Neural-network predictions for real and hypothetical materials (not first-principles results):

Within an ML model of a learned potential, glassy SiO2–SrO (73 mol% SiO2, 27 mol% SrO) is found to have a mass density (ρ) of 2.9 g/cm3. glassy SiO2–Al2O3–Sc2O3 (66.7 mol% SiO2, 26 mol% Al2O3, 7.3 mol% Sc2O3) was studied in an ML model of a learned potential, where its mass density (ρ) equals 2.6 g/cm3. Within an ML model of a learned potential, glassy Ga16Te28Se56 (at.%) is found to have a mass density (ρ) of 4.9 g/cm3. Within an ML model of a learned potential, glassy Ta2O5–SiO2 (60 mol% Ta2O5, 40 mol% SiO2) is found to have a mass density (ρ) of 5.5 g/cm3. Within an ML model of a learned potential, amorphous Ge37Te51Se12 is found to have a mass density (ρ) of 5.1 g/cm3. glassy Ge18As25Se57 (at.%) was studied in an ML model of a learned potential, where its mass density (ρ) equals 4.1 g/cm3. Within an ML model of a learned potential, glassy Si16As48Se36 (at.%) is found to have a mass density (ρ) of 3.8 g/cm3. glassy As4Sb11Te85 (at.%) was studied in an ML model of a learned potential, where its mass density (ρ) equals 6.0 g/cm3.